Surrogate-model predictions

| Formula | Space group | Case | Method | Remark | Result |
|---|---|---|---|---|---|
| HfZrO4 | Pc | Ta on Zr's site next to interstitial C, an ordered alloy | surrogate HSE06 | shallow levels aren't counted | transition level below conduction band (-1/-2) 0.61 eV |
| 4H-SiC | - | 1NN complex of Fe at an interstitial site with S substituting for C | ML-HSE06 | - | fixed-charge binding energy (q = +2) 0.04 eV |
| β-Ga2O3 | - | Cd on Ga's site next to interstitial Cu | ML-predicted HSE06 | shallow levels aren't counted | ε(+2/+1) − E_V 0.32 eV |
| tetragonal SrTiO3 | - | Al_Ti-S_O pair | estimated HSE06 | - | binding energy of the +3 complex 0.92 eV |
| zinc-blende ZnTe | - | 1NN complex of a single Na interstitial with Mg occupying one Zn site | estimated HSE06 | - | binding energy associated with Mg_Zn(0) + Na_i(+1) → Mg_Zn–Na_i(+1) 0.08 eV |
| monoclinic ZrO2 | - | Re on Zr's site next to Re on Zr's site | ML-estimated HSE06 | shallow levels aren't counted | ε(-2/-3) − E_V 5.07 eV |
| MoS2 | - | W in interstitial configuration [+1], bulk 2H | ML-HSE06 | - | long-range migration barrier 1.28 eV |
| BN | F-43m | Na occupying one B site as a nearest neighbour of a single Al atom replacing B | ML-HSE06 | - | charge-conserving binding energy for Al_B(0) + Na_B(+1) → Al_B–Na_B(+1) 0.4 eV |
| HfSiO4 | I41/amd | C on the O site paired with a O vacancy carrying total charge +2, zircon-type | ML-predicted HSE06 | - | kinetic barrier to long-range diffusion 2.13 eV |
| Si3N4 | P63/m | C(N) diffusing via V(N) carrying total charge +2, β-phase | ML-r2SCAN | - | migration barrier 4.04 eV |
| HfO2 | Pca21 | migration of interstitial N, polar orthorhombic, charge -3 | ML-estimated r2SCAN | - | kinetic barrier to long-range diffusion 1.33 eV |
| cubic BAs | - | Sn on the B sublattice as a nearest neighbour of a vacancy left by a missing As atom | estimated HSE06 | shallow levels aren't counted | E_C − ε(0/-1) 0.12 eV |